Output of a DFT surrogate for materials that may not exist (not simulated directly).

With ML-r²SCAN+rVV10, we obtain for a-SiTeS (atomic ratio Si:Te:S = 7:57:36) (remark: a learned potential made the glass) a volumetric mass density of 4.47 g cm⁻³.
Calculations on amorphous Si38As17Te33S12 with ML-r²SCAN+rVV10 (remark: a learned potential made the glass) yield a volumetric mass density of 3.84 g cm⁻³.